Provenance: each value below was estimated by a machine-learned model emulating the named method, and none was calculated or measured. Some random noise has been added.

This section concerns Mg at a site normally held by Ge at an interface site in the Ta5Si3/Ge(001) stack (remark: an idealized interface), whose energy of segregation (dopant at the optimal interface site minus dopant in the semiconductor) in ML-predicted r²SCAN is -2.2 eV.
Our ML-predicted r²SCAN+rVV10 estimate of the work of adhesion (energy per area to part the interface into relaxed surfaces, leaving the impurity where the energy is lower) for Ru(0001) bonded to GeO2(0001) (quartz type) with C impurities at 6.0e14 cm⁻² in between (remark: this method failed a lab check: a work of adhesion's change between two substrates) is 1.0 J m⁻².
Modelling a single Na interstitial where Er2Pt (relaxed from COD 1524412) meets SiGe(110) (remark: an idealized interface) with ML-predicted r²SCAN, one finds that the minimum segregation energy (interface minus semiconductor interior, at the most favourable site) is -0.9 eV.
The ML-predicted r²SCAN data give the interface segregation energy (lowest-energy interface site minus semiconductor bulk site) for the Cl_i defect at an interface site in the a-SiO1.22N0.52/Si(001) stack (remark: an idealized interface; a learned potential made the glass) as -4.3 eV.
ML-predicted HSE pair stabilization energy (energy saved by combining two neutral defects into a neutral complex) for an added Au atom on top of the layer directly beside La substituting for W in single-layer WSe2: about 1.0 eV.
With exchange and correlation described by ML-predicted r²SCAN, the best-site segregation energy for one W atom in an interstitial position at the Si(001) face beneath a layer of Ti5Sn3 (remark: an idealized interface) is about -3.94 eV.
Using ML-predicted HSE, we find that the E_bind (neutral defects, energy released on pairing) for Mg on Sc's site next to interstitial N in cubic Sc2O3 (Ia-3) is about 1.2 eV.
Method: ML-predicted HSE; property: pairing energy (neutral pair from neutral constituents, positive if bound); structure: the Ni_Si–S_i complex in Si-I; value: 1.74 eV.
Note on an overlayer of Pd(001) on rutile-structured RuO2(100) with 6.0 atoms/nm² of P at the buried interface (remark: this method has passed no lab check, and failed one on pairs that react): relaxed work of separation (cost per unit area of detaching the film, with the impurity on the more favourable face) with ML-predicted r²SCAN+rVV10 is 2.0 J m⁻².
Here the interstitial trapping energy for interstitial S added to a vacancy whose nearest neighbours include one Te in α-Ge (remark: all defects neutral) is given by ML-predicted HSE as 2.9 eV.
The ML-predicted HSE value of the E_b for neutral defects (energy released on pairing) for a complex of a Zr interstitial and a N interstitial in zinc blende GeSi (F-43m, cubic, an ordered alloy) is 2.4 eV.
For W(110) on N-terminated TaN(11-21) (ε-TaN type) with Cl at a dose of 6.4e14 cm^-2 trapped beneath the film (remark: this method has passed no lab check, and failed one on pairs that react), the work of adhesion (energy per area to part the interface into relaxed surfaces, leaving the impurity where the energy is lower) expected from ML-predicted r²SCAN+rVV10 is 0.72 J m⁻².
